A fitted model's guesses for possibly hypothetical materials:

ML-r2SCAN gives HgBe4Te5 (I-4m2) a hole mass of 0.5 m_e.